Estimates for ideal, clean interfaces

cubic YH2(110)/fcc Cu(111) by ML-r²SCAN+rVV10 -> work of interfacial separation 1.96 J m-2